Estimates for ideal, clean interfaces

TiAl (101) (P4/mmm) with a Nb2Se (001) (C2/m) overlayer | ML-predicted r2SCAN+rVV10 | work of separation 1.86 J/m²
NiGe (001) (Pnma) with a Re (10-10) (P63/mmc) overlayer | ML-predicted r2SCAN+rVV10 | work of separation 3.52 J/m²
Fm-3m Ac(100) on Im-3m W(110) | ML-predicted r2SCAN+rVV10 | work of separation 2.8 J/m²
SrHfO3 (010) (Pnma) with a HfH2 (101) (I4/mmm) overlayer | ML-predicted r2SCAN+rVV10 (remark: this method failed a lab check: work of separation) | work of separation 1.54 J/m²
I41/amd Mo2N(001) on P4/nmm AgLaOS(102) | ML-predicted r2SCAN+rVV10 (remark: this method failed a lab check: work of separation) | work of separation 1.65 J/m²
CoSi2 (111) (Fm-3m) with a LaB6 (111) (Pm-3m) overlayer | ML-predicted r2SCAN+rVV10 | work of separation 2.1 J/m²
Co2FeGa (111) (Fm-3m) with a Zr2Se (100) (Pnnm) overlayer | ML-predicted r2SCAN+rVV10 | work of separation 3.04 J/m²
V3S (110) (I-42m) with a Sr2Nb5O9 (001) (P4/mmm) overlayer | ML-predicted r2SCAN+rVV10 | work of separation 1.98 J/m²
BaMg2As2 (0001) (P-3m1) with a GaP (110) (F-43m) overlayer | ML-predicted r2SCAN+rVV10 | work of separation 0.83 J/m²
Pt (111) (Fm-3m) with a Ta2C (01-11) (P-3m1) overlayer | ML-predicted r2SCAN+rVV10 | work of separation 4.83 J/m²
Ti3InN (100) (Pm-3m) with a TiAl (001) (P4/mmm) overlayer | ML-predicted r2SCAN+rVV10 | work of separation 3.82 J/m²
Ti (10-11) (P63/mmc) with a LaRh2 (110) (Fd-3m) overlayer | ML-predicted r2SCAN+rVV10 | work of separation 4.51 J/m²
Fe3Si (110) (Fm-3m) with a MgAu (110) (Pm-3m) overlayer | ML-predicted r2SCAN+rVV10 | work of separation 2.6 J/m²
Co2B (101) (I4/mcm) with a TaSi2 (0001) (P6422) overlayer | ML-predicted r2SCAN+rVV10 | work of separation 4.38 J/m²
NaMgF3 (001) (Pnma) with a B6O (01-12) (R-3m) overlayer | ML-predicted r2SCAN+rVV10 | work of separation 1.24 J/m²
I4/mcm Mo5Ge3(100) on Fm-3m ThGe(100) | ML-predicted r2SCAN+rVV10 | work of separation 2.07 J/m²
Fm-3m YP(100) on I41/amd ZrSiO4(110) | ML-predicted r2SCAN+rVV10 (remark: this method failed a lab check: work of separation) | work of separation 0.55 J/m²
Co (10-11) (P63/mmc) with a Hf (0001) (P63/mmc) overlayer | ML-predicted r2SCAN+rVV10 | work of separation 4.72 J/m²
Cd (0001)/MoB2 (01−12) interface | ML-predicted r2SCAN+rVV10 (remark: this method has passed no lab check, and failed one on pairs that react) | work of separation 2.13 J/m²
GdScO3 (110) (Pnma) with a NiGe (011) (Pnma) overlayer | ML-predicted r2SCAN+rVV10 (remark: this method failed a lab check: work of separation) | work of separation 1.13 J/m²
In(101) on Nb2O5(111) (B-type pentoxide structure) | ML-predicted r2SCAN+rVV10 (remark: this method failed a lab check: a work of adhesion's change between two substrates) | work of separation 0.53 J/m²
CaPtO3 (010) (Cmcm) with a 6H SiC (10-10) overlayer | ML-predicted r2SCAN+rVV10 | work of separation 3.3 J/m²
VIr3 (111) (Pm-3m) with a ZrAl3 (001) (I4/mmm) overlayer | ML-predicted r2SCAN+rVV10 | work of separation 4.71 J/m²
CuBr (110) (F-43m) with an InP (110) (F-43m) overlayer | ML-predicted r2SCAN+rVV10 | work of separation 1.06 J/m²
P63/mmc Ti(10-10) on Fm-3m Au(100) | ML-predicted r2SCAN+rVV10 | work of separation 4.18 J/m²
BaSiF6 (11-20) (R-3m) with a RuGa2 (001) (Fddd) overlayer | ML-predicted r2SCAN+rVV10 | work of separation 0.54 J/m²
PrHg (110) (Pm-3m) with a ZrW2 (110) (Fd-3m) overlayer | ML-predicted r2SCAN+rVV10 | work of separation 3.09 J/m²
Fm-3m Rh2P(110) on P63/mmc LiO(11-20) | ML-predicted r2SCAN+rVV10 (remark: this method failed a lab check: work of separation) | work of separation 2.02 J/m²
Fm-3m Pt(111) on R-3m B6O(0001) | ML-predicted r2SCAN+rVV10 (remark: this method failed a lab check: work of separation) | work of separation 4.61 J/m²
P21/c La2SiO5(100) on R-3m BaGeF6(10-10) | ML-predicted r2SCAN+rVV10 | work of separation 0.51 J/m²
CaCd2Sb2 (10-11) (P-3m1) with a TaSi2 (0001) (P6422) overlayer | ML-predicted r2SCAN+rVV10 (remark: this method failed a lab check: work of separation) | work of separation 1.53 J/m²
NaNO3 (10-11) (R-3c) with a Ba5Nb4O15 (0001) (P-3m1) overlayer | ML-predicted r2SCAN+rVV10 | work of separation 0.58 J/m²